# Predictions of a model fitted to DFT for real and hypothetical materials

ML-r2SCAN+rVV10 with HSE06 band edges run on cubic Sc2O3 (100) on an orthorhombic P (010) substrate finished: valence band lineup (film measured from the substrate) = -3.21 eV
ML-r2SCAN+rVV10 run on bilayer 1T-IrS2 (remark: this method failed a lab check) finished: work of separation = 0.540 J m-2
ML-DD-RSH-CAM run on Ba3Sn2 [P4_32_12], substitutional Mn on the Sn site (remark: further charges may be stable) finished: (0/−) CTL above the VBM = 0.38 eV
ML-r2SCAN with HSE06's shift run on amorphous Ga17Te83 (remark: a learned potential made the glass; this method failed a lab check) finished: predicted Tauc optical gap = 0.63 eV
an ML model of a calculation of effective masses (r2SCAN on HSE06+D3's structure, without spin-orbit coupling) run on KMnTiSe3 [P-1] finished: mean hole effective mass mh* = 3.7 m₀
ML-HSEsol run on NiFe4Te4 [Pmm2] finished: predicted electronic band gap = 0.17 eV
ML-r2SCAN+rVV10 run on Ag2CdGeTe2Se2 [C2], (110) slab, from the bulk band edges finished: ionisation energy = 5.37 eV
ML-r2SCAN meta-GGA run on IrCo2Rh [Fm-3m], (110) slab finished: ΔE_F* (r2SCAN) = -0.48 eV
ML-r2SCAN+rVV10 with HSE06 band edges run on P63/mmc Mg(0001) on F-43m GaSb(100) (remark: this method failed a lab check) finished: n-SBH = 0.54 eV
ML-r2SCAN meta-GGA run on largely disordered LuY in contact with a-HfO2, with 2 interfacial O atoms per nm² (remark: a learned potential made the glass; this method failed a lab check) finished: effective work function = 3.37 eV
ML-HSE06 hybrid DFT run on amorphous arsenic-selenium (29 at.% As and 71 at.% Se) (remark: a learned potential made the glass) finished: predicted Eg excluding tail states = 2.16 eV
ML-r2SCAN+rVV10 with HSE06 band edges run on monoclinic Ta2O5 (100) on an orthorhombic GeS (100) substrate finished: valence band lineup (film measured from the substrate) = -3.56 eV